| Compound | Theory | Remark | Unrelaxed work of adhesion [J/m2] |
|---|---|---|---|
| largely disordered Cu3Tl on amorphous Al2O3 with 4.5 O/nm² between them | ML-r²SCAN | a learned potential made the glass | 1.98 |
| crystalline PtTa/a-HfO2 gate stack | ML-r²SCAN | a learned potential made the glass | 3.58 |
| Ta3Tl/a-HfO2 gate stack, with 2 interfacial O atoms per nm² | ML-r²SCAN | a learned potential made the glass | 2.45 |
| largely disordered HfNi/a-HfSiO4 gate stack | ML-r²SCAN | a learned potential made the glass | 3.23 |
| MoOs/a-HfSiO4 gate stack | ML-r²SCAN | a learned potential made the glass | 1.69 |
| Pd3Bi/a-ZrO2 gate stack | ML-r²SCAN | a learned potential made the glass | 0.47 |
| crystalline Mo3Pt/a-HfSiO4 gate stack, with 2 interfacial O atoms per nm² | ML-r²SCAN | a learned potential made the glass | 1.67 |
| crystalline TaZrN2/a-HfO2 gate stack | ML-r²SCAN | a learned potential made the glass | 1.23 |